Estimates from a network trained on simulations:

- film of I4_1md TaP(001) on F-43m BeS(110): ML-r²SCAN+rVV10 with HSE06 band edges (remark: this method failed a lab check) Schottky barrier Φ_n 1.6 eV
- intermetallic Ga2NbMo2(101) surface in No. 139: ML-r²SCAN H adsorption energy (r2SCAN) -0.9 eV